Estimates, from a fitted model

Columns: ML-estimated coefficient of thermal conductivity [W/(m K)]; ML-estimated Debye temperature Θ_D [K]; ML-estimated bulk modulus K [GPa]; ML-estimated Young modulus [GPa]; ML-estimated enthalpy of formation from the elements [eV per atom]
GdTe$_6$Y$_3$ 0.93 204 49.1 62 -1.6
Eu3Ga2As4 2.12 241 52 77 -1.1
Hf3Si4Pt3 7.4 318 200 239 -1.1
CrNb$_4$Se$_8$ 1.99 282 80 117 -1.0
Zn2SO3F2 2.02 357 56 68 -1.9
AsCu$_2$PSr 13.0 271 73 98 -0.65
LiNaSn$_4$Te$_9$ 0.58 151 23.5 27.0 -0.40
BiKZn 2.11 171 26.3 36.7 -0.36
Ge$_2$Mn$_3$Te$_6$ 1.60 156 28.3 36.4 -0.34
CsCr$_{1.29}$Sn$_{0.71}$Se$_4$ 0.70 169 24.4 35.1 -0.8
LiY$_{0.98}$Er$_{0.02}$Cl$_4$ (No. 88) 1.50 254 35.4 34.7 -2.5
F$_8$InLi$_2$Y 2.31 383 72 79 -3.5
CuMnSe 2.62 237 60 65 -0.47
K$_{0.85}$Ag$_{0.15}$InSe$_2$ 0.73 167 21.6 30.9 -0.9
Zn6S5I2 1.77 241 42.2 57 -0.9
MnO$_4$PbSi 1.73 359 80 97 -2.3
Cd$_{0.8}$Co$_{0.2}$F$_2$ 1.97 330 97 84 -2.4
Cs2Gd2ZnW4O17 1.76 288 85 91 -2.6
AgAs2IrO7 2.88 312 85 93 -1.1
Cl$_2$O$_{15}$Sb$_4$ 2.77 259 31.3 46.5 -0.71
Tl2Ir3Se2 5.4 164 71 78 -0.09
Au$_3$P$_7$Sn 3.07 302 94 117 -0.13
CaF$_3$K 4.44 419 50 70 -3.7
SrFCaBiS3 1.00 257 49.6 67 -2.0
Ba$_{0.9}$Ca$_{0.1}$O 1.28 295 77 96 -2.9
Cd$_{0.73}$Sr$_{0.27}$F$_2$ 1.68 320 84 80 -2.9
FTeY 3.49 254 52 71 -2.9
Tl0.45Ag0.495Cu0.005ErTe2 0.74 166 41.6 53 -1.0
CaGe$_2$MgO$_6$ 5.4 519 107 154 -2.6
Tl$_{0.846}$Cu$_{0.094}$Mo$_3$Se$_3$ 1.29 179 36.5 45.3 -0.48
Y0.98Sb0.729Ga0.081Te1.21 6.3 243 61 83 -1.3
Cd$_2$Si 7.4 273 63 83 0.02